Machine-learning estimates, not calculations

Compound & Method & Remark & Work of separation W$_{sep}$ [J/m^2] \\
\hline
P-3m1 Sc$_{2}$C(10-10)/Pm-3m Ba$_{3}$SnO(100) & estimated r2SCAN+rVV10 & - & 1.76 \\
film of Pb(111) on rutile-structured SiO$_{2}$(110) & estimated r2SCAN+rVV10 & this method failed a lab check: a work of adhesion's change between two substrates & 0.5 \\
P4$_{2}$/mnm IrO$_{2}$(100)/Im-3m Mo(100) & estimated r2SCAN+rVV10 & - & 4.94 \\
P6$_{3}$/mmc V$_{2}$AlC(0001)/I-42m Zr$_{3}$GeO$_{8}$(101) & estimated r2SCAN+rVV10 & this method failed a lab check: work of separation & 2.91 \\
Cmcm Fe$_{3}$Al$_{2}$Si$_{4}$(001)/P6$_{3}$/mmc Ti$_{2}$InN(10-10) & estimated r2SCAN+rVV10 & - & 2.12 \\
P4/mmm BaNb$_{4}$O$_{6}$(001)/Fm-3m TaC(100) & estimated r2SCAN+rVV10 & - & 1.22 \\
P6$_{3}$/mcm Zr$_{5}$Si$_{3}$(10-10)/P-4m2 CdZnTe$_{2}$(100) [zincblende (110)] & estimated r2SCAN+rVV10 & this method failed a lab check: work of separation & 1.88 \\
P-6m2 WC(10-10)/P2$_{1}$/c MoO$_{2}$(100) & estimated r2SCAN+rVV10 & - & 2.09 \\
I-4 Ni$_{3}$P(110)/Pm-3m TiRu(100) & estimated r2SCAN+rVV10 & - & 4.55 \\
Pm-3m ScRh$_{3}$(100)/P-3m1 Sc$_{2}$C(0001) & estimated r2SCAN+rVV10 & - & 4.6 \\
Ru(0001) on MgB-ended MgB2(10−14) (aluminium diboride structure) & estimated r2SCAN+rVV10 & this method has passed no lab check, and failed one on pairs that react & 3.57 \\
Im-3m Mo(111)/Fm-3m NbN(100) & estimated r2SCAN+rVV10 & - & 3.11 \\
film of Ga(010) on MgWO$_{4}$(010) & estimated r2SCAN+rVV10 & this method failed a lab check: a work of adhesion's change between two substrates & 0.3 \\
P-3m1 SiTe2(10-10) on Fm-3m MgSe(100) & estimated r2SCAN+rVV10 & this method failed a lab check: work of separation & 0.19 \\
Fm-3m Ac(111)/Cmcm CaTi$_{2}$O$_{4}$(010) & estimated r2SCAN+rVV10 & - & 1.98 \\
Pm-3m LaMg(100)/Pm-3m YMg(110) & estimated r2SCAN+rVV10 & - & 1.52 \\
P6$_{3}$mc BeO(11-20)/R-3 Y$_{6}$WO$_{12}$(10-11) & estimated r2SCAN+rVV10 & - & 1.5 \\
Pm-3m YAg(100) on Fm-3m CaTe(100) & estimated r2SCAN+rVV10 & this method failed a lab check: work of separation & 1 \\
Pnma CaH$_{2}$(001)/I4/mmm Bi$_{2}$O$_{2}$Se(101) & estimated r2SCAN+rVV10 & - & 0.59 \\
Cmcm Zr$_{3}$AlN(001)/P3$_{1}$21 IrGe$_{4}$(10-11) & estimated r2SCAN+rVV10 & - & 2.96 \\
film of CuPd(110) on BaF$_{2}$(110) & estimated r2SCAN+rVV10 & this method failed a lab check: a work of adhesion's change between two substrates & 0.49 \\
Pm-3m ScPt(110) on Pm-3m ZrIr3(110) & estimated r2SCAN+rVV10 & - & 4.35 \\
Fm-3m ScSe(100) on Pm-3m LuMg(111) & estimated r2SCAN+rVV10 & - & 1.22 \\
I4/mmm ZrAl$_{3}$(101)/Immm Sr$_{2}$PdO$_{3}$(001) & estimated r2SCAN+rVV10 & this method failed a lab check: work of separation & 1.58 \\
P-6m2 WC(11-20)/Cmcm NiB(010) & estimated r2SCAN+rVV10 & - & 4.13 \\
P63/mmc LiO(11-20) on Pm-3m LaAlO3(110) & estimated r2SCAN+rVV10 & - & 2.2 \\
film of Rh(111) on WB(110) & estimated r2SCAN+rVV10 & this method has passed no lab check, and failed one on pairs that react & 4.67 \\
Cu(111) on LaPO4(001) (monazite structure) & estimated r2SCAN+rVV10 & this method failed a lab check: a work of adhesion's change between two substrates & 0.71 \\
film of Ca(111) on Li-terminated LiAlO$_{2}$(101) & estimated r2SCAN+rVV10 & this method failed a lab check: a work of adhesion's change between two substrates & 0.72 \\
P4$_{2}$/nmc Nb$_{4}$O$_{5}$(201)/P-6m2 ZrTe(11-20) & estimated r2SCAN+rVV10 & - & 1.77 \\
P4/nmm PrOBr(001) on P63/mmc CaIn2P2(0001) & estimated r2SCAN+rVV10 & - & 0.46 \\
P-6m2 ZrTe(10-10)/Im-3m Nb(100) & estimated r2SCAN+rVV10 & - & 1.86 \\